# Neural-network predictions for materials that may not exist

1. Bi4O11Ta2 [P-1], tantalum-site vanadium, under the most favorable growth conditions for the defect: ML-r2SCAN with HSE06 band edges (remark: further charges may be stable) formation energy with Fermi level in mid gap 0.8 eV
2. InAl3O6 [P-1], In vacancy, in the growth that favours it most: ML-r2SCAN+rVV10 with HSE06 band edges (remark: further charges may be stable) formation energy with Fermi level in mid gap 4.7 eV
3. Ag2KNbSe4 [Ama2], niobium-site calcium: an ML model of the study of a defect (r2SCAN+rVV10, against HSE06's band edges, with one trapped carrier's self-interaction removed) (remark: further charges may be stable) defect's formation energy in mid-gap, under the growth that favours it 2.2 eV
4. MgSiO3 (magnesium metasilicate) [P21/c], hydrogen interstitial defect: an ML model of the study of a defect (r2SCAN, against HSE06's band edges) (remark: further charges may be stable) defect's formation energy in mid-gap, under the growth that favours it 1.3 eV
5. monazite-type yttrium phosphate, oxygen-site nitrogen: an ML model of the study of a defect (r2SCAN, against HSE06's band edges) (remark: further charges may be stable) defect's formation energy in mid-gap, under the growth that favours it 1.1 eV
6. Ge2P2S6 [Pc], sulfur-site chlorine, under the most favorable growth conditions for the defect: ML-r2SCAN+rVV10 with HSE06 band edges (remark: further charges may be stable) formation energy with Fermi level in mid gap 1.1 eV
7. BeH3Rb [Pc], beryllium-site scandium, under the most favorable growth conditions for the defect: ML-r2SCAN with HSE06 band edges (remark: further charges may be stable) formation energy with Fermi level in mid gap 1.9 eV
8. CdSiSb2 [I-42d], Ho on Cd's site, in the growth that favours it most: ML-r2SCAN+rVV10 with HSE06 band edges (remark: further charges may be stable) formation energy with Fermi level in mid gap 2.1 eV
9. Ca4OSb2 [I4/mmm], antimony-site tin, under the most favorable growth conditions for the defect: ML-r2SCAN+rVV10 with HSE06 band edges (remark: further charges may be stable) formation energy with Fermi level in mid gap 0.4 eV
10. As2Na3P3Sn2Zn2 [C2/c], tin-site vacancy, under the most favorable growth conditions for the defect: ML-r2SCAN with HSE06 band edges (remark: further charges may be stable) formation energy with Fermi level in mid gap 1.5 eV
11. MgPbS5Y2 [Pnma], lead-on-yttrium antisite, under the most favorable growth conditions for the defect: ML-r2SCAN with HSE06 band edges (remark: further charges may be stable) formation energy with Fermi level in mid gap 0.1 eV
12. ordered KNa0.5Li0.5Se [Ibam], selenium-site iodine: an ML model of the study of a defect (r2SCAN, against HSE06's band edges, with one trapped carrier's self-interaction removed) (remark: further charges may be stable) defect's formation energy in mid-gap, under the growth that favours it -0.2 eV
13. SrAl2O4 [P63], Si on Al's site, in the growth that favours it most: ML-r2SCAN with HSE06 band edges (remark: further charges may be stable) formation energy with Fermi level in mid gap -1.1 eV
14. Li8TaNb7O24 [R3], Ti on Nb's site: an ML model of the study of a defect (r2SCAN, against HSE06's band edges) (remark: further charges may be stable) defect's formation energy in mid-gap, under the growth that favours it -0.1 eV
15. BaBi4Mg5 [P-3m1], barium-site holmium, under the most favorable growth conditions for the defect: ML-r2SCAN+rVV10 with HSE06 band edges (remark: further charges may be stable) formation energy with Fermi level in mid gap 0.3 eV
16. In6MoO12 [R-3], hydrogen interstitial defect: an ML model of the study of a defect (r2SCAN, against HSE06's band edges) (remark: further charges may be stable) defect's formation energy in mid-gap, under the growth that favours it -0.5 eV
17. O8Sr2Te3 [C2/c], oxygen-site carbon, under the most favorable growth conditions for the defect: ML-r2SCAN with HSE06 band edges (remark: further charges may be stable) formation energy with Fermi level in mid gap 5.4 eV
18. BeO4Zn3 [Pmn21], oxygen-site carbon, under the most favorable growth conditions for the defect: ML-r2SCAN with HSE06 band edges (remark: further charges may be stable) formation energy with Fermi level in mid gap 4.6 eV
19. AlIrMgTi [F-43m], aluminum-site silicon, under the most favorable growth conditions for the defect: ML-r2SCAN with HSE06 band edges (remark: further charges may be stable) formation energy with Fermi level in mid gap 1.0 eV
20. C4H6O3 [P21/c], hydrogen-site vacancy, under the most favorable growth conditions for the defect: ML-r2SCAN with HSE06 band edges (remark: further charges may be stable) formation energy with Fermi level in mid gap 1.2 eV
21. As2Se3 [C2/m], interstitial H: an ML model of the study of a defect (r2SCAN+rVV10, against HSE06's band edges) (remark: further charges may be stable) defect's formation energy in mid-gap, under the growth that favours it 1.3 eV
22. LuO6Y3 [C2], lutetium-site vacancy, under the most favorable growth conditions for the defect: ML-r2SCAN with HSE06 band edges (remark: further charges may be stable) formation energy with Fermi level in mid gap 2.8 eV
23. MgGeO3 (magnesium metagermanate) [R-3], phosphorus interstitial defect: an ML model of the study of a defect (r2SCAN, against HSE06's band edges) (remark: further charges may be stable) defect's formation energy in mid-gap, under the growth that favours it 5.3 eV
24. Tl2TeO3 [P21/c], N on Te's site, in the growth that favours it most: ML-r2SCAN+rVV10 with HSE06 band edges (remark: further charges may be stable) formation energy with Fermi level in mid gap 3.6 eV
25. La2MgO2Se2 [P-4m2], selenium-site carbon: an ML model of the study of a defect (r2SCAN, against HSE06's band edges) (remark: further charges may be stable) defect's formation energy in mid-gap, under the growth that favours it 3.5 eV
26. ZrNb2Cu6W3S12 [P-43m], interstitial Cu, in the growth that favours it most: ML-r2SCAN+rVV10 with HSE06 band edges (remark: further charges may be stable) formation energy with Fermi level in mid gap 0.9 eV
27. Ag2S3SiSrTe [R-3m], tellurium-site iodine: an ML model of the study of a defect (r2SCAN, against HSE06's band edges) (remark: further charges may be stable) defect's formation energy in mid-gap, under the growth that favours it 1.3 eV
28. CaGeSiO5 [C2/c], La on Ca's site, in the growth that favours it most: ML-r2SCAN with HSE06 band edges (remark: further charges may be stable) formation energy with Fermi level in mid gap -0.1 eV
29. Sr2ZnO3 [C2/c], Sr vacancy, in the growth that favours it most: ML-r2SCAN with HSE06 band edges (remark: further charges may be stable) formation energy with Fermi level in mid gap 0.6 eV
30. Ta2Ni3S8 [Pbam], W on Ta's site, in the growth that favours it most: ML-r2SCAN with HSE06 band edges (remark: further charges may be stable) formation energy with Fermi level in mid gap 0.3 eV
31. MgZnO2 [Pmc21], Cl on O's site, in the growth that favours it most: ML-r2SCAN with HSE06 band edges (remark: further charges may be stable) formation energy with Fermi level in mid gap 0.0 eV
32. BaN2Zr [P4/nmm], barium-site cesium, under the most favorable growth conditions for the defect: ML-r2SCAN with HSE06 band edges (remark: further charges may be stable) formation energy with Fermi level in mid gap 1.5 eV